{"compound": "Ti3Ga9CoIr2Rh12", "space_group": "I4/m, no. 87", "method": "ML-DFT-r2SCAN", "plasma frequency [eV]": 2.6}
{"compound": "ZrNbMn2", "space_group": "Amm2, no. 38", "method": "ML-DFT-r2SCAN", "plasma frequency [eV]": 2.6}
{"compound": "Mn5Al2Co4Pt", "space_group": "I4_1/amd, no. 141", "method": "ML-DFT-r2SCAN", "plasma frequency [eV]": 2.8}
{"compound": "Ni2ZnSn", "space_group": "I4/mmm, no. 139", "method": "ML-DFT-r2SCAN", "plasma frequency [eV]": 6.7}
{"compound": "Sc21Zn4Cu3Sn4", "space_group": "Cmcm", "method": "ML-DFT-r2SCAN", "plasma frequency [eV]": 1.3}
{"compound": "Hf2Ir2Au", "space_group": "P4/mbm, no. 127", "method": "ML-DFT-r2SCAN", "plasma frequency [eV]": 4.2}
{"compound": "Sc15Ag", "space_group": "P-6m2, no. 187", "method": "ML-DFT-r2SCAN", "plasma frequency [eV]": 1.8}
{"compound": "InMo6Se8", "space_group": "R-3, no. 148", "method": "ML-r2SCAN+rVV10, from the Fermi surface", "mean plasma frequency [eV]": 1.4}
{"compound": "Ta5Ti5Nb10W4", "space_group": "C2/m", "method": "ML-DFT-r2SCAN", "plasma frequency [eV]": 4.4}
{"compound": "Rh4ZnB3", "space_group": "Pmmm, no. 47", "method": "ML-DFT-r2SCAN", "plasma frequency [eV]": 4.6}
{"compound": "Ba2LaIn12Ru12", "space_group": "P4_2/nmc, no. 137", "method": "ML-DFT-r2SCAN", "plasma frequency [eV]": 2.5}
{"compound": "Ni2PtAl3", "space_group": "P4/mmm, no. 123", "method": "ML-DFT-r2SCAN", "plasma frequency [eV]": 6.8}